Output of a DFT surrogate (not calculations).

With ML-DFT-r2SCAN, we obtain for SrAlTaO5 in P21/c an effective mass of holes of 4.0 m_0.
With ML-r2SCAN+rVV10, we obtain for NbN (001) covered by Ti (0001) (remark: this method failed a lab check) a W_sep of 3.81 J/m^2.
Calculations on Rb3MoNF5 in P1 with ML-r2SCAN+U yield a shear elastic modulus of 12.5 GPa.
With ML-DFT-r2SCAN, we obtain for trigonal LaZrSbO₆ in P312, #149 an electronic dielectric constant of 3.89.
Calculations on orthorhombic Mg₄Ni₂RuO₈ in Pmmn, #59 with ML-r2SCAN+U (remark: without LO-TO splitting) yield a highest Γ-point phonon frequency of 658 cm-1.
Calculations on V_O× in orthorhombic La₃AuO in Pnma, #62 (oxygen-rich environment) with ML-DFT-r2SCAN yield a formation enthalpy of 6.76 eV.
With ML-DFT-r2SCAN, we obtain for TiNbSbO6 in P-1 an electronic dielectric constant of 5.83.
With ML-DFT-r2SCAN, we obtain for rhombohedral Ba₂PrSbO₆ in R3̄, #148 a shear elastic modulus of 54 GPa.
Calculations on the In₀.₆₈₇₅Ga₀.₃₁₂₅As₀.₅₆₂₅P₀.₄₃₇₅–In₀.₁₂₅Al₀.₈₇₅As₀.₁₂₅P₀.₈₇₅ heterointerface, strained to GaAs (001) with ML-HSE06+SOC (remark: this method failed a lab check) yield a VBO (In₀.₆₈₇₅Ga₀.₃₁₂₅As₀.₅₆₂₅P₀.₄₃₇₅ relative to In₀.₁₂₅Al₀.₈₇₅As₀.₁₂₅P₀.₈₇₅) of 0.78 eV.
Calculations on C18H16F2N4O2Se2 in P-1 with ML-r2SCAN+rVV10 yield an effective mass of holes of 6.6 m_0.
With ML-HSE06+SOC, we obtain for the ZnS₀.₂₅Se₀.₂₅Te₀.₅–Hg₀.₃₁₂₅Mg₀.₆₈₇₅S₀.₈₇₅Te₀.₁₂₅ heterointerface, strained to Ga₀.₀₆₂₅Al₀.₉₃₇₅Sb (001) (remark: this method failed a lab check) a CBO (Hg₀.₃₁₂₅Mg₀.₆₈₇₅S₀.₈₇₅Te₀.₁₂₅ relative to ZnS₀.₂₅Se₀.₂₅Te₀.₅) of -0.49 eV.
With ML-r2SCAN+rVV10, we obtain for NiSi (210) covered by Ba (110) (remark: this method failed a lab check) a W_sep of 2.18 J/m^2.